compound  space group  system  functional  remark  trap level Et − Ev (0/-1) [eV]
monoclinic Fe1 O4 Sr1  P21/c  O_i  ML-r²SCAN with HSE06 band edges  further charges may be stable  2.1